# ML estimates for materials that may not exist (not first-principles results)

When In2SnGeTe2 (Fddd, orthorhombic) is calculated with ML-r²SCAN, the modulus of rigidity is 20 GPa.